Output of a DFT surrogate:

Gd2C2O7 in #227, neutral missing oxygen atom, in the oxygen-rich limit; ML-r2SCAN; energy of formation: 4.65 eV
BiMg2VO6 in #2, neutral missing bismuth atom, in the bismuth-rich limit; ML-r2SCAN; energy of formation: 6.85 eV